According to ML-r2SCAN with HSE06's shift, amorphous Si0.49Bi0.33Zr0.18O1.835 (remark: a learned potential made the glass; this method failed a lab check) has an estimated Tauc optical gap of 4.39 eV.